Values estimated by a neural network for materials that may not exist (not first-principles results).

With ML-r2SCAN meta-GGA, we obtain for the (101) surface of PbCu4In8 [I4/mmm] a surface formation energy of 0.51 J m⁻².
Calculations on the (1 0 2) surface plane of LiAgGaAlSe4 [I-4] with ML-r2SCAN+rVV10 yield a surface formation energy of 0.59 J m⁻².
With ML-r2SCAN+rVV10, we obtain for the (11-1) facet of InCd<sub>5</sub>Sb<sub>2</sub>P<sub>3</sub> [Cc] a surface formation energy of 0.64 J m⁻².
With ML-r2SCAN meta-GGA, we obtain for the (101) facet of Lu<sub>5</sub>CN<sub>4</sub> [I4/m] a surface formation energy of 1.72 J m⁻².